These calculated values have been blurred a little, so none is exact

Compound & Space group & Case & Method & Remark & Result \\
\hline
θ-Al2O3 & - & interstitial H next to interstitial H & approximate HSE06 & - & binding energy associated with H_i(-1) + H_i(+1) → H_i–H_i(0) 1.48 eV \\
4H-SiC & P63mc & vanadium (V, which isn't a vacancy) on Si's site next to a vacancy of Si & approximate HSE06 & vanadium_Si–v_Si(0) can rearrange into a lower defect; vanadium_Si–v_Si can rearrange into a lower defect; v_Si can rearrange into a lower defect & binding energy (positive if they attract) (between neutral defects) 0.6 eV \\
wurtzite AlN & P63mc & one Mg atom in place of a host Al atom and Mg at a site normally held by Al side by side & approximate HSE06 & - & Fermi-level-dependent binding energy at the conduction band's bottom -0.41 eV \\
HfSiO4 & I41/amd & P occupying one Si site immediately neighbouring Ti substituting for Hf & approximate HSE06 & - & pair binding energy (P_Si(+1) + Ti_Hf(-2) → P_Si–Ti_Hf(-1)) 1.07 eV \\
wurtzite GaN & - & Be_Ga-Li_Ga complex & approximate HSE06 & the host may rearrange around Be_Ga–Li_Ga(+1) & binding energy (positive if they attract) (Be_Ga(0) + Li_Ga(+1) → Be_Ga–Li_Ga(+1)) 1.3 eV \\
silicon & - & Li atom at an interstitial site beside Ga at a Si site & approximate HSE06 & - & binding energy (positive if they attract) (Ga_Si(-1) + Li_i(+1) → Ga_Si–Li_i(0)) 0.3 eV \\
Hf0.5Zr0.5O2 in hafnia's polar orthorhombic form, with Hf and Zr in alternate (001) planes & - & aluminum atom occupying a zirconium site next to a Si_Hf substitution & approximate HSE06 & - & binding energy in the neutral charge state 0.59 eV \\
zinc-blende BAs & - & single As atom replacing B and H at an interstitial site side by side & approximate HSE06 & - & binding energy evaluated at the conduction band's bottom 0.74 eV \\